1. La2HfIn9 (space group P4/mmm, no. 123): ML-r2SCAN bare Drude plasma energy 4.69 eV
2. Mg2Zr4Ti (space group Cmmm, no. 65): ML-r2SCAN bare Drude plasma energy 3.13 eV
3. MgCoRhPd (space group F-43m): ML-r2SCAN bare Drude plasma energy 4.85 eV
4. Co3Sn2Ge (space group P6/mmm, no. 191): ML-r2SCAN bare Drude plasma energy 4.25 eV
5. Sr2Ru3NiAs4 (space group P-4m2, no. 115): ML-r2SCAN bare Drude plasma energy 3.37 eV
6. BaMg3Zn4 (space group P4/mmm, no. 123): ML-r2SCAN bare Drude plasma energy 5.45 eV
7. KMg5Sn2 (space group Immm, no. 71): ML-r2SCAN bare Drude plasma energy 2.95 eV
8. CrSn2S3 (space group P-3m1): ML-r2SCAN bare Drude plasma energy 3.83 eV